Approximate values from a learned model for real and hypothetical materials.

## SrCaHgAs2 (Cmc2_1, #36), arsenic vacancy defect
ML-HSE results
remark: further charges may be stable
(0/+1) thermodynamic transition level above the valence band edge: 0.74 eV

## Mo2O4(As2O7) (Pnma), Te on Mo's site
ML-HSE results
remark: further charges may be stable
(0/+1) thermodynamic transition level above the valence band edge: 1.57 eV

## Ag2MgGeO4 (I-4, #82), substitutional sulfur impurity at the oxygen site
ML-HSE results
remark: further charges may be stable
(0/+1) thermodynamic transition level above the valence band edge: 0.22 eV

## Al32PN31 (P-43m), interstitial N
ML-r²SCAN with HSE06 band edges results
remark: further charges may be stable
(0/+1) thermodynamic transition level above the valence band edge: 1.96 eV